Properties predicted by machine learning.

We ran ML-DFT (r2SCAN) on Y3Pt7Au2 (R-3m) and found that its product of resistivity and electron mean free path along the least favourable axis is 23.5 ×10⁻¹⁶ Ω m². We ran ML-DFT (r2SCAN) on Zr2PdGa3 (P63/mmc) and found that its product of resistivity and electron mean free path along the least favourable axis is 24.0 ×10⁻¹⁶ Ω m². When La11Cu4Si6 (C2/m) is calculated with ML-DFT (r2SCAN), the product of resistivity and electron mean free path along the least favourable axis is 81 ×10⁻¹⁶ Ω m². When chromium dinitride (C2/m) is calculated with ML-DFT (r2SCAN), the product of resistivity and electron mean free path along the least favourable axis is 94 ×10⁻¹⁶ Ω m². When YPt3Ti9 (C2/m) is calculated with ML-DFT (r2SCAN), the product of resistivity and electron mean free path along the least favourable axis is 35.9 ×10⁻¹⁶ Ω m². When Ti3Rh4In (R-3m) is calculated with ML-DFT (r2SCAN), the product of resistivity and electron mean free path along the least favourable axis is 18.1 ×10⁻¹⁶ Ω m². When BaMg2Rh2B (R3c) is calculated with ML-DFT (r2SCAN), the product of resistivity and electron mean free path along the least favourable axis is 27.0 ×10⁻¹⁶ Ω m². We ran ML-DFT (r2SCAN) on CaSnNi2As2 (P-3m1) and found that its product of resistivity and electron mean free path along the least favourable axis is 34.2 ×10⁻¹⁶ Ω m². We ran ML-DFT (r2SCAN) on Y3ZrFeCoSi6 (P-1) and found that its product of resistivity and electron mean free path along the least favourable axis is 48.8 ×10⁻¹⁶ Ω m². When SrPrZn2Ga4 (Amm2) is calculated with ML-DFT (r2SCAN), the product of resistivity and electron mean free path along the least favourable axis is 30.3 ×10⁻¹⁶ Ω m². We ran ML-DFT (r2SCAN) on Y2ScSiC (Cmcm) and found that its product of resistivity and electron mean free path along the least favourable axis is 68 ×10⁻¹⁶ Ω m². We ran ML-DFT (r2SCAN) on Er6TiZn3Te7Rh5 (P2) and found that its product of resistivity and electron mean free path along the least favourable axis is 126 ×10⁻¹⁶ Ω m².